ML-r2SCAN+rVV10 gives CuAu(101) on LiTaO3(11−20) (lithium niobate structure) (remark: this method failed a lab check) an ideal work of separation of 0.92 J/m^2.
ML-r2SCAN+rVV10 predicts that Zr(0001)/YF$_{3}$(010) (remark: this method failed a lab check) has an ideal work of separation of 0.89 J/m^2.
ML-r2SCAN+rVV10 predicts that Ca(001)/TaN-terminated Ta$_{2}$N($\bar{1}$2$\bar{1}$1) (remark: this method failed a lab check) has an ideal work of separation of 1.89 J/m^2.
ML-r2SCAN+rVV10 gives Mg(0001)/NaTaO$_{3}$(120) (remark: this method failed a lab check) an ideal work of separation of 0.75 J/m^2.